Compound, Space group, Theory, Elastic constant (C11) [GPa]
In4Pd2LaSr, Amm2, ML-r2SCAN meta-GGA, 94